ML-r²SCAN with HSE06 band edges gives a Nb<sub>3</sub>Rh/AlGaN<sub>2</sub>(10-10) Schottky contact (remark: this method failed a lab check) an n-type Schottky barrier of 1.68 eV.
ML-r²SCAN with HSE06 band edges predicts that a VPt<sub>3</sub>/SiGe(100) Schottky contact (remark: this method failed a lab check) has an n-type Schottky barrier of 0.80 eV.
ML-r²SCAN with HSE06 band edges predicts that a LaSe/AlGaN<sub>2</sub>(0001) Schottky contact (remark: this method failed a lab check) has an n-type Schottky barrier of 0.52 eV.
ML-r²SCAN with HSE06 band edges gives an YIn<sub>3</sub>/6H-SiC(0001) Schottky contact (remark: this method failed a lab check) an n-type Schottky barrier of 0.99 eV.
ML-r²SCAN with HSE06 band edges gives a RuZn<sub>3</sub>/CdS(000-1) Schottky contact (remark: this method failed a lab check) an n-type Schottky barrier of 0.25 eV.
ML-r²SCAN with HSE06 band edges predicts that YSn3 on Ga2AsP(110) (remark: this method failed a lab check) has an n-type Schottky barrier of 1.08 eV.
ML-r²SCAN with HSE06 band edges predicts that a TiNiGa/CdZnTe<sub>2</sub>(001) Schottky contact (remark: this method failed a lab check) has an n-type Schottky barrier of 0.75 eV.
ML-r²SCAN with HSE06 band edges gives a HfPd<sub>3</sub>/Si(111) Schottky contact, with interfacial P (remark: this method failed a lab check) an n-type Schottky barrier of 0.48 eV.
ML-r²SCAN with HSE06 band edges predicts that a Mo<sub>3</sub>Ga/InGaP<sub>2</sub>(110) Schottky contact (remark: this method failed a lab check) has an n-type Schottky barrier of 0.76 eV.
ML-r²SCAN with HSE06 band edges gives Ni2B on CdTe(110) (remark: this method failed a lab check) an n-type Schottky barrier of 0.05 eV.
ML-r²SCAN with HSE06 band edges gives a Ti<sub>3</sub>Sb/SiGe(110) Schottky contact (remark: this method failed a lab check) an n-type Schottky barrier of 0.54 eV.
ML-r²SCAN with HSE06 band edges predicts that an AuIn<sub>2</sub>/GaP(110) Schottky contact (remark: this method failed a lab check) has an n-type Schottky barrier of 1.44 eV.